Task: estimate the ML-r2SCAN with HSE06 band edges result for PdPb2/β-Ga2O3 (001) (remark: this method failed a lab check).
Answer: φBn 0.86 eV

Task: estimate the ML-r2SCAN with HSE06 band edges result for MgB2/SiGe (110) (remark: this method failed a lab check).
Answer: φBn 0.71 eV

Task: estimate the ML-r2SCAN with HSE06 band edges result for RuZn3/β-Ga2O3 (100) (remark: this method failed a lab check).
Answer: φBn 0.39 eV

Task: estimate the ML-r2SCAN with HSE06 band edges result for ScPd3/GaN (0001) (remark: this method failed a lab check).
Answer: φBn 1.40 eV

Task: estimate the ML-r2SCAN with HSE06 band edges result for TiNi2Ga/CdTe (001) (remark: this method failed a lab check).
Answer: φBn 0.33 eV

Q: What does ML-r2SCAN with HSE06 band edges give for Hf5Sn3/6H-SiC (000-1) (remark: this method failed a lab check)?
A: The φBn is 0.97 eV.

Task: estimate the ML-r2SCAN with HSE06 band edges result for ZrSi2/ZnO (0001) (remark: this method failed a lab check).
Answer: φBn -0.80 eV

Q: What does ML-r2SCAN with HSE06 band edges give for Ca2In/ZnO (000-1) (remark: this method failed a lab check)?
A: The φBn is -0.01 eV.

Q: What does ML-r2SCAN with HSE06 band edges give for WNi4 on GaAs(001) (remark: this method failed a lab check)?
A: The φBn is 0.74 eV.

Task: estimate the ML-r2SCAN with HSE06 band edges result for ZrNi2Si2 on GaSb(110) (remark: this method failed a lab check).
Answer: φBn 0.34 eV

Task: estimate the ML-r2SCAN with HSE06 band edges result for YRh2/diamond (001) (remark: this method failed a lab check).
Answer: φBn 4.11 eV

Task: estimate the ML-r2SCAN with HSE06 band edges result for YIr2/Si (001), with Ge segregation (remark: this method failed a lab check).
Answer: φBn 0.48 eV